Approximate values from a learned model for possibly hypothetical materials (not calculations).

Mo₃Ga/SiGe (110) Schottky contact
functional: ML-DFT-r2SCAN
interface energy: 1.21 J/m²

Fr₂PdPo₂ (Immm)
functional: ML-DFT-HSE06
predicted band gap: 0.76 eV

tetragonal ZrGeO₄ (001)/tetragonal YVO₄ (110) heterojunction
functional: ML-r²SCAN+rVV10 with HSE06 band edges
valence offset (film less substrate): 0.06 eV

V₅Si₃ (P2/m), neutral silicon vacancy, Si-rich
functional: ML-DFT-r2SCAN
formation energy: 3.12 eV

GdMgScSbO₆ (P-1)
functional: ML-DFT-HSE06
predicted band gap: 2.68 eV

AgIn₂I₃(001) (Pnma)
functional: ML-DFT-r2SCAN
ionization potential: 5.31 eV

CrGa₃ (I4/mmm)
functional: ML-r²SCAN, from the Fermi surface
mean plasma frequency: 3.99 eV

matlockite-type GdOCl
functional: ML-HSE06+D3
predicted band gap: 6.13 eV

amorphous HfO₂ with a crystalline Ta₃PbN₄ metal gate, with 4.5 O/nm² at the interface
functional: ML-DFT-r2SCAN
remark: a learned potential made the glass; this method failed a lab check
effective work function: 4.68 eV

Co₂(PO₄)F (C2/c)
functional: ML-DFT-HSE06
predicted band gap: 4.70 eV

SrBi₂FeO₆ (R3)
functional: ML-r²SCAN+U+rVV10
formation energy: -1.73 eV per atom

Ir₂Zn₆Ga(001) (C2/m)
functional: ML-DFT-r2SCAN
work function: 4.30 eV